A fitted model's guesses for possibly hypothetical materials (not first-principles results)

crystal & symmetry & method & vibrational Helmholtz free energy at 1000 K [meV per atom] \\
\hline
NdGaO3 & P321 & ML-r2SCAN meta-GGA & -238 \\